Estimates from a network trained on simulations for known or invented materials (not first-principles results):

Within ML-hybrid DFT (HSE06), Li on Ca's site in Ca4Bi2O [I4/mmm] (remark: further charges may be stable) is found to have a (0/+) charge transition level above the VBM of 0.01 eV. A carbon substitutional on nitrogen in Mg2GaPN4 [Pmn2_1, no. 31] was studied in ML-r2SCAN with HSE06 band edges (remark: further charges may be stable), where its (0/+) charge transition level above the VBM equals 0.45 eV. Within ML-r2SCAN with HSE06 band edges, V on Ta's site in NaTa3O8 [C2/c] (remark: further charges may be stable) is found to have a (0/+) charge transition level above the VBM of 1.23 eV. A bromine substitutional on tellurium in magnesium telluride (MgTe2) [Pa-3, no. 205] was studied in ML-r2SCAN+rVV10 with HSE06 band edges (remark: further charges may be stable), where its (0/+) charge transition level above the VBM equals 0.26 eV. Within ML-r2SCAN with HSE06 band edges, Ta on Ti's site in ZrTiO4 [P2/c] (remark: further charges may be stable) is found to have a (0/+) charge transition level above the VBM of 4.12 eV. A fluorine monovacancy in potassium tin fluoride (K2SnF6) [P-3m1, no. 164] was studied in ML-DD-RSH-CAM (remark: further charges may be stable), where its (0/+) charge transition level above the VBM equals 8.67 eV. A chromium substitutional on zinc in zinc oxide (ZnO) [P6_3mc, no. 186] was studied in ML-hybrid DFT (HSE06) (remark: further charges may be stable), where its (0/+) charge transition level above the VBM equals 2.18 eV. Interstitial oxygen in BONH2 [Pna2_1, no. 33] was studied in ML-hybrid DFT (HSE06) (remark: further charges may be stable), where its (0/+) charge transition level above the VBM equals 1.11 eV. Within ML-r2SCAN with HSE06 band edges, a chlorine substitutional on oxygen in copper scandium oxide (CuScO2) [R-3m, no. 166] (remark: further charges may be stable) is found to have a (0/+) charge transition level above the VBM of 2.76 eV. Within ML-DD-RSH-CAM, As vacancy in BeSnAs2 [I-42d] (remark: further charges may be stable) is found to have a (0/+) charge transition level above the VBM of 0.40 eV. Within ML-DD-RSH-CAM, Se on P's site in Cu4SnP8 [I41/a] (remark: further charges may be stable) is found to have a (0/+) charge transition level above the VBM of 1.27 eV. Within ML-r2SCAN with HSE06 band edges, a chromium substitutional on magnesium in BaMgAsF [P4/nmm, no. 129] (remark: further charges may be stable) is found to have a (0/+) charge transition level above the VBM of 0.73 eV. Within ML-DD-RSH-CAM, interstitial Sn in HfSn7O16 [Immm] (remark: further charges may be stable) is found to have a (0/+) charge transition level above the VBM of 4.46 eV. Within ML-hybrid DFT (HSE06), antimony on the lanthanum site in La2ScSbO6 [P2_1/c, no. 14] (remark: further charges may be stable) is found to have a (0/+) charge transition level above the VBM of 0.88 eV. Within ML-r2SCAN with HSE06 band edges, a sulfur substitutional on fluorine in zirconium fluoride (ZrF4) [P2_1/c, no. 14] (remark: further charges may be stable) is found to have a (0/+) charge transition level above the VBM of 3.77 eV. Within ML-hybrid DFT (HSE06), a titanium substitutional on magnesium in Ca4MgSi2N6 [Fddd, no. 70] (remark: further charges may be stable) is found to have a (0/+) charge transition level above the VBM of 2.51 eV.